Learned estimates of DFT results for real and hypothetical materials (not calculations)

Q: What does ML-HSE06 give for C14H12CdN8S2 in C2/c, No. 15?
A: The electronic dielectric constant is 2.93.

Task: estimate the ML-r²SCAN result for Cu2Ca2Te3 in R-3m, No. 166.
Answer: ε_elec from r2SCAN 8.2

Task: estimate the ML-r²SCAN result for Ni3K6Sb2P4 in Cmcm, No. 63.
Answer: ε_elec from r2SCAN 8.9

Q: What does ML-r²SCAN give for Li8Mg4Cd3ZnP8 in P-4?
A: The ε_elec from r2SCAN is 7.65.

Q: What does ML-r²SCAN give for Li4OCl2 in I4/mmm, No. 139?
A: The ε_elec from r2SCAN is 2.77.

Task: estimate the ML-HSE06 result for AgLaPoO in P4/nmm, No. 129.
Answer: electronic dielectric constant 8.2

Task: estimate the ML-HSE06 result for Li4ZnN2 in I-4m2.
Answer: electronic dielectric constant 4.88

Task: estimate the ML-HSE06 result for YbCsBr3 in Pm-3m, No. 221.
Answer: electronic dielectric constant 3.06

Task: estimate the ML-r²SCAN result for SnEr2O5 in Amm2, No. 38.
Answer: electronic dielectric constant 3.75

Q: What does ML-r2SCAN and HSE06 give for Mg7Ge9O24 in P1, No. 1?
A: The electronic dielectric constant is 3.26.

Q: What does ML-r2SCANh give for LiNO3 in R3m, No. 160?
A: The electronic dielectric constant is 2.28.

Task: estimate the ML-HSE06 result for CsFe3(TeO3)2F6 in P-3m1.
Answer: electronic dielectric constant 3.20